Machine-learning estimates for materials that may not exist (not calculations).

* WNi₆Al₅ (Immm): ML-r²SCAN predicted E_g 0.00 eV